At the ML-r2SCAN meta-GGA level, tetragonal GaInO3 [#123] shows an optical dielectric constant calculated with r2SCAN of 4.15.
At the ML-r2SCAN+rVV10 with HSE06 band edges level, MgGeP2(101) [I-42d] contacted by CuAu(001) [P4/mmm] (remark: this method failed a lab check) shows a Schottky barrier Φn of 1.00 eV.